- Cd0.75Mg0.25S/Si0.0625Ge0.9375 on Hg0.625Mg0.375Se(110): ML-HSE06 with spin–orbit coupling (remark: this method failed a lab check) conduction band lineup (second layer measured from the first layer) -0.32 eV
- Al0.25Ga0.75N/Mg0.125Cd0.125Zn0.75O on AlN(10−10): ML-HSE06 with spin–orbit coupling (remark: this method failed a lab check) conduction band lineup (second layer measured from the first layer) -0.85 eV
- GaAs/Zn<sub>0.8125</sub>Cd<sub>0.1875</sub>S<sub>0.0625</sub>Se<sub>0.9375</sub> heterostructure on a (001) GaAs<sub>0.875</sub>Sb<sub>0.125</sub> substrate: ML-HSE06 with spin–orbit coupling (remark: this method failed a lab check) conduction band lineup (second layer measured from the first layer) 0.00 eV
- Zn<sub>0.9375</sub>Cd<sub>0.0625</sub>S<sub>0.6875</sub>Te<sub>0.3125</sub>/GaAs<sub>1−x</sub>Sb<sub>x</sub> (x = 0.625) heterostructure on a (001) GaAs substrate: ML-HSE06 with spin–orbit coupling (remark: this method failed a lab check) conduction band lineup (second layer measured from the first layer) 0.01 eV